Surrogate-model predictions

- monoclinic HfO2, lithium-tungsten pair (Li_i–W_Hf): ML-estimated hybrid DFT (HSE06) (remark: shallow levels aren't counted) transition level ε(-3/-2) measured from the VBM 5.55 eV
- WS2 in P63/mmc, #194, yttrium hopping between interstitial positions, bulk 2H, q=+3: ML-predicted DFT (r2SCAN) migration barrier 1.44 eV
- zinc-blende GaAs in F-43m, C on As's site next to interstitial Cr: estimated hybrid DFT (HSE06) binding energy (p-type limit, EF = Ev, positive means attraction) 0.83 eV
- CuAu-I ordered InGaAs2 in P-4m2, K on In's site next to S on As's site, an ordered alloy: ML-hybrid DFT (HSE06) binding energy (n-type limit, EF = Ec, positive means attraction) 1.12 eV
- α-Al2O3 in R-3c, #167, carbon-boron pair (C_Al–B_Al): ML-hybrid DFT (HSE06) binding energy ((B_Al–C_Al)^-3 from B_Al^0 + C_Al^-3, positive means attraction) 1.27 eV
- SiC in P63mc, N migration by the interstitial mechanism, 4H, charge +3: ML-estimated DFT (r2SCAN) migration barrier 1.63 eV
- α-quartz SiO2 in P3221, Y on Si's site next to interstitial H: estimated hybrid DFT (HSE06) binding energy ((Y_Si–H_i)^-2 from Y_Si^-1 + H_i^-1, positive means attraction) -0.48 eV
- monoclinic ZrO2, vacancy-gallium pair (V_Zr–Ga_O): ML-hybrid DFT (HSE06) (remark: shallow levels aren't counted) transition level ε(-1/+1) measured from the VBM 2.57 eV
- Co in P63/mmc, #194, vacancy-mediated fluorine diffusion on the cobalt sublattice, hcp: estimated DFT (r2SCAN) migration barrier 0.71 eV
- wurtzite GaN, vanadium at an interstitial site next to a sulfur-for-nitrogen substitution: surrogate hybrid DFT (HSE06) (remark: shallow levels aren't counted) transition level ε(0/+1) measured from the VBM 3.13 eV
- rutile GeO2, copper-cadmium pair (Cu_i–Cd_Ge): ML-hybrid DFT (HSE06) (remark: shallow levels aren't counted) transition level ε(-1/0) measured from the VBM 2.7 eV
- diamond-cubic Ge in Fd-3m, interstitial F next to interstitial Ni: ML-hybrid DFT (HSE06) binding energy (neutral pair from neutral constituents, positive means attraction) 0.27 eV
- beta-Ga2O3, oxygen-vacancy pair (O_i–V_Ga): ML-predicted hybrid DFT (HSE06) binding energy (n-type limit, EF = Ec, positive means attraction) -1.01 eV
- zinc-blende Si0.5Ge0.5 in F-43m, #216, vacancy-zinc pair (V_Si–Zn_Si), an ordered alloy: ML-predicted hybrid DFT (HSE06) binding energy ((Zn_Si–V_Si)^+1 from Zn_Si^0 + V_Si^+1, positive means attraction) 0.71 eV
- W in Im-3m, #229, vacancy-mediated iron diffusion on the tungsten sublattice, bcc: estimated DFT (r2SCAN) migration barrier 1.9 eV
- MgO in Fm-3m, Cl migration by the vacancy mechanism, rock-salt, on O's site, paired with a vacancy of O, charge +1: ML-DFT (r2SCAN) migration barrier 4.81 eV
- beta-Si3N4, lithium-phosphorus pair (Li_i–P_Si): ML-hybrid DFT (HSE06) binding energy ((P_Si–Li_i)^-4 from P_Si^-3 + Li_i^-1, positive means attraction) 1.05 eV
- diamond cubic Si in Fd-3m, #227, palladium-indium pair (Pd_Si–In_Si): estimated hybrid DFT (HSE06) (remark: shallow levels aren't counted) transition level ε(-1/0) measured from the VBM 0.76 eV
- NiSi in Pnma, #62, vacancy-mediated bismuth diffusion on the silicon sublattice, orthorhombic: surrogate DFT (r2SCAN) migration barrier 2.02 eV
- ZnSe in F-43m, #216, lanthanum hopping between interstitial positions, zinc-blende, q=+3: surrogate DFT (r2SCAN) migration barrier 1.25 eV
- alpha-CaF2, scandium-chlorine pair (Sc_Ca–Cl_F): ML-hybrid DFT (HSE06) binding energy ((Cl_F–Sc_Ca)^-1 from Cl_F^0 + Sc_Ca^-1, positive means attraction) 0.74 eV
- ZB InP, vacancy-gallium pair (V_P–Ga_P): ML-estimated hybrid DFT (HSE06) (remark: shallow levels aren't counted) transition level ε(+1/+2) measured from the VBM 0.33 eV
- bixbyite In2O3 in Ia-3, Fe on In's site next to Zr on In's site: ML-hybrid DFT (HSE06) binding energy ((Fe_In–Zr_In)^0 from Fe_In^-1 + Zr_In^+1, positive means attraction) 0.51 eV
- 2H-AlN, cobalt-boron pair (Co_i–B_Al): ML-estimated hybrid DFT (HSE06) binding energy ((B_Al–Co_i)^+3 from B_Al^+1 + Co_i^+2, positive means attraction) 0.82 eV
- BN in F-43m, #216, lanthanum-indium pair (La_B–In_B): surrogate hybrid DFT (HSE06) (remark: shallow levels aren't counted) transition level ε(0/+1) measured from the VBM 1.24 eV